Learned estimates of DFT results for materials that may not exist (not first-principles results)

ML-r2SCAN+rVV10 run on a-Zr0.82Ti0.18O2 (remark: a learned potential made the glass) finished: density (d) = 5.27 g cm⁻³
ML-r2SCAN+rVV10 run on a-Ta2O5-TeO2-SiO2 (38.9 mol% Ta2O5 and 12.5 mol% SiO2, balance TeO2) (remark: a learned potential made the glass) finished: density (d) = 6.33 g cm⁻³